A fitted model's guesses (not simulated directly):

According to ML-DFT-r2SCAN, CuFe2S4(100) [Fd-3m, cubic] has a work function of 5.69 eV.
At the ML-r2SCAN+rVV10 level, CrZrSe3 [P-1] shows a predicted band gap of 0.00 eV.
According to an ML model of a dielectric-dependent hybrid + SOC, Ba0.5Ca0.5HfO3/KNb0.75Sb0.25O3 on SrHf0.25Ti0.75O3(001) (remark: this method failed a lab check) has an electron barrier from the first layer into the second of -2.69 eV.
At the ML-r2SCAN, quasi-harmonic to first order level, Mn4Cu3SbIr2 [Amm2] shows a mean linear thermal expansion at 300 K by r2SCAN of 13.1 10⁻⁶/K.
At the ML-r2SCAN with HSE06's shift level, a-Si48Te34Sb18 (remark: a learned potential made the glass; this method failed a lab check) shows a predicted Tauc gap of 0.75 eV.
At the ML-r2SCAN+rVV10 level, a-SiO2-ZrO2-HfO2-TiO2 (molar ratio 45:25:19:11) (remark: a learned potential made the glass) shows a density of 4.46 g/cm³.
According to ML-DFT-r2SCAN, a neutral Pb vacancy defect in PbOsO3 [Cmcm, orthorhombic] (Pb-rich growth conditions) has a formation energy of 1.88 eV.
According to ML-r2SCAN+rVV10, Ge2MoO7 [P21/c, monoclinic] has a hole mass of 6.2 m_e.
According to ML-r2SCAN+rVV10 with HSE06 band edges, 1L PtS2 on a TaS2 electrode (remark: this method failed a lab check) has an electron barrier of 1.71 eV.
At the ML-DFT-HSE06 level, Zn15Bi32GeO64 [C2/m, monoclinic] shows a predicted band gap of 1.90 eV.
According to ML-DFT-r2SCAN, an YRh/CdS (10-10) Schottky contact has an interface energy of -1.18 J/m².
According to an ML model of a learned potential, a-Si36Se31S24Sb9 has a density of 2.87 g/cm³.